Task: estimate the ML-r²SCAN+rVV10 result for the Os(0001)/Co2Si-structured Ni₂Si(101) interface (remark: this method failed a lab check).
Answer: work of separation 4.69 J/m²

Task: estimate the ML-r²SCAN+rVV10 result for amorphous Ga79Sr21 oxide (remark: a learned potential made the glass).
Answer: formation energy -2.24 eV/atom

Task: estimate the ML-r2SCAN result for Zr7In7Bi3Sb7O46 (P2).
Answer: static dielectric constant 25.3

Task: estimate the ML-r2SCAN result for SnCs₈Sb₄ (Fd3̄m).
Answer: electronic permittivity by r2SCAN 6.08

Task: estimate the ML-r2SCAN result for a (110)-oriented surface of ZrSi2-type titanium digermanide.
Answer: work function 4.37 eV

Task: estimate the ML-r2SCAN result for Au₂Ti₃Rb₅SO (R3̄m).
Answer: plasma frequency 1.53 eV

Q: What does ML-r2SCAN give for a Ta₂AlC/β-Ga₂O₃(001) stack?
A: The interface energy is -1.04 J/m².

Task: estimate the ML-r²SCAN+rVV10 result for PbCdAl₂Cs₃Cl₁₃ (P2₁/m).
Answer: hole mass 5.9 m_e

Task: estimate the ML-r²SCAN on a learned potential's paths result for migration of the silicon interstitial in Si (elemental silicon) (Fm3̄m) (path: the easiest).
Answer: migration barrier 0.26 eV

Task: estimate the ML model of a dielectric-dependent hybrid with spin–orbit coupling result for the Ba₀.₅Sr₀.₅Zr₀.₅Hf₀.₅O₃–SrSnO₃ heterointerface grown on K₀.₅Ag₀.₅TaO₃(001) (remark: this method failed a lab check).
Answer: hole barrier from the first layer into the second 0.29 eV

Task: estimate the ML-r²SCAN, quasi-harmonic to first order result for Ir₈Ga₁₀Mn₃ (P2/m).
Answer: mean linear thermal expansion at 300 K by r2SCAN 10.1 10⁻⁶/K

Task: estimate the ML-r2SCAN result for a (101)-oriented surface of AlAuNi (Pnma).
Answer: work function 4.73 eV

Q: What does ML-r²SCAN+rVV10 give for non-crystalline aluminum yttrium oxynitride (Y/(Al+Y) = 0.33, N/(N+O) = 0.32) (remark: a learned potential made the glass)?
A: The Young's modulus is 142 GPa.

Q: What does ML-r²SCAN+rVV10 give for C₃₂H₂₂Ru₂Br₄O₂ (P1̄)?
A: The formation energy is -0.04 eV/atom.

Task: estimate the ML-r²SCAN with HSE06 band edges result for a Hf/O-terminated diamond(111) stack (remark: this method failed a lab check).
Answer: electron barrier 3.41 eV

Task: estimate the ML-r2SCAN result for dilute-limit Hf incorporation in bcc wolfram.
Answer: heat of solution from its element -0.17 eV

Q: What does ML-r²SCAN with HSE06 band edges give for a Ta₃Au/Si(001) stack, with segregated Ca (remark: this method failed a lab check)?
A: The electron barrier is 0.27 eV.

Task: estimate the ML-r2SCAN result for a (010)-oriented surface of ZnCa₃O₄ (Cmmm) (from the bulk band edges).
Answer: ionization energy 4.50 eV

Q: What does ML-r²SCAN+rVV10 give for InSc₃S₆ (P2₁) (T = 300 K)?
A: The isotopically pure lattice thermal conductivity is 1.82 W/(m K).

Q: What does ML-r2SCAN give for AuGa on GaN(0001)?
A: The interface energy is 1.25 J/m².

Q: What does ML-r²SCAN+rVV10 give for amorphous P12Sb10S78 (remark: a learned potential made the glass)?
A: The density is 2.52 g/cm³.

Task: estimate the ML-r²SCAN+rVV10 result for amorphous Fe43Al38B19 oxide (remark: a learned potential made the glass).
Answer: Young's modulus 106 GPa

Task: estimate the ML-r²SCAN with HSE06 band edges result for ZrPd3 on GaN(000-1) (remark: this method failed a lab check).
Answer: electron barrier 0.97 eV

Task: estimate the ML-r²SCAN+rVV10 with HSE06 band edges result for antisite aluminum on the tellurium sublattice (Al_{Te}) in chalcopyrite copper aluminium ditelluride (at the defect's most favorable μ limit) (remark: further charges may be stable).
Answer: formation energy with Fermi level in mid gap 3.42 eV